According to ML-r²SCAN+rVV10, a dilute Si solute in Sn (R-3m) has an enthalpy of solution from the pure element of 0.93 eV.
According to ML-r²SCAN, a dilute solid solution of silver in Rh (Fm-3m) has an enthalpy of solution from the pure element of 1.13 eV.